# Approximate values from a learned model for possibly hypothetical materials

When β-Li3GaF6 is calculated with ML-DFT-r2SCAN, the strongest infrared line is 436 cm-1. We ran ML-r²SCAN+rVV10 and r²SCAN on Rb6Tl6SeSI8 (space group P4/mnc) and found that its strongest infrared line is 114 cm-1.